Estimates, from a fitted model

ML-estimated highest optical phonon frequency [cm⁻¹]
Y₀.₃₃Sb₁.₆₇Te₃ 170
B₂KO₆Ta 1336
Br₄Cs₂Pd 240
CrO₇SV 1277
AuO₃Yb 668
Zn₀.₃₉₂₈Mg₀.₅₈₉₂Cr₂.₀₀₆Al₀.₀₀₄Se₄ (No. 227) 328
OSV 645
NiPV (No. 189) 456
BaSc2(IrO3)4 735
Nd3Si2Te8Br 382
Sn0.9956Se0.9S0.1 217
In₂NiO₄ 657
Fe₂Ge₂Se₇Tl₂ 305
CoNa₂O₈W₂ (No. 2) 915
AlNiB5O10 1276
As₂Ba₂O₇ (No. 12) 927
AgKS₅ 469
Pr2Ti2O7 773
AgPbClO 479
Ba₄Hf₃O₁₂Ti (No. 107) 744
CsP₃ (No. 140) 598
Na4MnBr6 189
O₃Ru₂ 653